These calculated values have been blurred a little, so none is exact

The 1NN complex of one F atom in place of a host O atom with one In atom in place of a host Hf atom in monoclinic HfO2 was studied in approximate HSE06, where its binding energy (positive if they attract) (Fermi level at the conduction band's bottom) equals 1.09 eV.